crystal, symmetry, case, theory, tensile surface stress τ averaged over in-plane directions [N/m]
Zr2AlN, I4/m, (100) surface, ML-r2SCAN meta-GGA, 1.22